K2RbV3Cl9 in I-42d was studied in ML-DFT-HSE06, where its predicted band gap equals 3.81 eV.